Neither calculated nor measured, every value below is a machine-learned model's estimate of what the named method would find. Some random noise has been added.

With exchange and correlation described by surrogate r2SCAN+rVV10, the separation energy per unit area (after relaxation, impurity kept on the side that minimizes the energy) for the Ni(001)/Y2SiO5(-111) interface after the addition of oxygen at a coverage of 3/4 ML (remark: this method failed a lab check: a work of adhesion's change between two substrates) is 1.12 J/m2.
In the case of the Ge_Si substitutional defect at the interface of Si(110) with an overlayer of RhSi (FeSi type) (remark: an idealized interface), the segregation energy per atom (most stable interface position minus a position inside the semiconductor) from surrogate r2SCAN is 0.1 eV.
Going by surrogate HSE06, the binding energy (neutral pair relative to its separate neutral parts, positive if bound) for substitutional gold on the Mo site next to one manganese atom adsorbed on the sheet in 1L MoS2 should be 4.6 eV.
In the case of the vacancy-centred SiB3V cluster in diamond-cubic Ge, the vacancy-dopant cluster binding energy (amount by which the neutral cluster lies below all its isolated neutral parts) from surrogate HSE06 is about 0.3 eV.
Note on Cl on P's site next to Hf on Ga's site in zinc-blende GaP (F-43m): binding energy (positive if they attract) (between neutral defects) with surrogate HSE06 is 0.6 eV.
With surrogate r2SCAN, the interface segregation energy for the C_i defect at the Si(001) face beneath a layer of Ti2Cu3 (relaxed from COD 1525232) (remark: an idealized interface) is about -3.8 eV.
In the case of boron replacing silicon neighboring beryllium replacing zirconium in zircon (ZrSiO<sub>4</sub>), the E<sub>b</sub> (energy cost of separating the pair) for neutral defects from surrogate HSE06 is 0.7 eV.
If surrogate r2SCAN is used for the TiPt3/Si(110) heterointerface hosting the Te_Si substitutional defect (remark: an idealized interface), the resulting dopant segregation energy (best interface site relative to the semiconductor interior, negative if the interface is preferred) is -2.3 eV.
Here the Eb (isolated defects minus complex) for neutral pair from neutral constituents for the Cu–Bi complex (CuGe–BiSi) in zinc blende SiGe (ordered mixed crystal) is given by surrogate HSE06 as 1.26 eV.
The short answer is that the surrogate r2SCAN relaxed separation work (lower of the values for leaving the impurity on the film or on the substrate) for TiN(001) on MgTiO3(10-14) with 12.5 magnesium atoms per square nanometre between them (remark: not checked against measurements) is about 0.6 J/m2.
